Machine-learning estimates (not first-principles results):

When Mg8ZnIn5 in I-4 is calculated with ML-DFT-r2SCAN, the bulk modulus is 43.3 GPa.
When W60Nb18Si22 metallic glass is calculated with ML-DFT-r2SCAN (remark: a learned potential made the glass), the formation energy per atom (E_form) is 0.10 eV per atom.